Rough figures, taken from calculations and perturbed at random

Crystal, Case, Method, Remark, Binding energy (positive if they attract) (between neutral defects) [eV]
m-HfO2, lanthanum–strontium complex (La_Hf–Sr_Hf), approximate HSE, the host may rearrange around La_Hf–Sr_Hf(0); the host may rearrange around Sr_Hf(0), 1.04